Predictions of a model fitted to DFT for materials that may not exist (not simulated directly).

With ML-r2SCAN+rVV10, we obtain for Os(0001)/BaF₂(110) (remark: this method failed a lab check) an angle of contact of 150 degrees.
With ML-r2SCAN+rVV10, we obtain for Pd(001) on ZrSi2(001) (C49 structure) (remark: this method failed a lab check) an angle of contact of 4 degrees.